Machine-learned estimates follow: all values approximate what the named method would give, and none is a calculation or measurement. Some random noise has been added.

Within the estimated DFT (r2SCAN) approximation, the dopant segregation energy (positive if the dopant prefers the semiconductor interior to every interface site) for one Ru atom in an interstitial position at the buried interface of silver-covered germanium(001) (remark: an idealized interface) takes the value about -1.6 eV.
The dopant segregation energy for the lutetium/silicon(110) heterointerface hosting Cl at an interstitial site (remark: an idealized interface), according to estimated DFT (r2SCAN), is -4.6 eV.
In the estimated DFT (r2SCAN) description of the Te-on-Ge substitution sitting between the ytterbium film and the germanium(110) surface (remark: an idealized interface), the segregation energy is -3.9 eV.
Method: estimated DFT (r2SCAN); property: interfacial dopant segregation energy; structure: a single As atom replacing Ge at the buried interface of tantalum nitride-covered germanium(111) (remark: an idealized interface); value: -1.21 eV.
We report the estimated DFT (r2SCAN) interface segregation energy for the osmium (hcp)/silicon(110) interface with one Mo atom in an interstitial position (remark: an idealized interface) as about -2.21 eV.
Question: For a single Au interstitial placed at the Sc3Si5-on-silicon(001) interface (remark: an idealized interface), what is the dopant segregation energy (best interface site relative to the semiconductor interior, negative if the interface is preferred) in estimated DFT (r2SCAN)? Answer: -1.87 eV.
The predicted segregation energy (minimum dopant energy over interface sites minus its energy within the semiconductor) for substitutional P on the Si site at the interface of silicon(111) with an overlayer of cadmium (remark: an idealized interface), using estimated DFT (r2SCAN), is -1.1 eV.
Within the estimated DFT (r2SCAN) approximation, the interface segregation energy (lowest-energy interface site minus semiconductor bulk site) for Ge occupying one Si site at the buried interface of Er5Si3 (Mn5Si3 type)-covered silicon(111) (remark: an idealized interface) takes the value -0.2 eV.
The segregation energy (minimum dopant energy over interface sites minus its energy within the semiconductor) that estimated DFT (r2SCAN) assigns to an extra F atom between lattice sites at the interface that SiGe(001) forms with amorphous Nb0.9Ti0.1O2.45 (remark: an idealized interface; a learned potential made the glass) is about -1.5 eV.
For the amorphous Al0.6Ti0.4O1.7/silicon(001) heterointerface hosting an extra Nb atom between lattice sites (remark: an idealized interface; a learned potential made the glass), estimated DFT (r2SCAN) gives the interface segregation energy as 0.10 eV.
The short answer is that the estimated DFT (r2SCAN) bulk-to-interface transfer energy (dopant energy at the best interface site minus that in the semiconductor) for an interface between zinc and germanium(001) containing the Sc_i defect (remark: an idealized interface) is -2.99 eV.
Entry for interstitial Pt at the junction of Ni3Ge and germanium(111) (remark: an idealized interface): estimated DFT (r2SCAN) segregation energy (minimum dopant energy over interface sites minus its energy within the semiconductor) = about -1.30 eV.
